Estimates, from a fitted model

Columns: ML-estimated band gap [eV]; ML-estimated shear modulus [GPa]
Tl2Sb2MoSe6 is 0.88 13
BaGa2Se6Si is 2.82 20
Sb2Se0.84S2.16 is 1.44 16
CdS4Sb2 (space group Pnma, no. 62) is 1.81 14
Rb0.95Cs0.05Cl (space group Fm-3m, no. 225) is 8.27 7.4
La4N2O2Se0.99S0.01 is 2.24 40
La2Li2O10Ti3 is 3.56 74
Eu0.94Sr0.06Mg2Sb2 is 0.82 27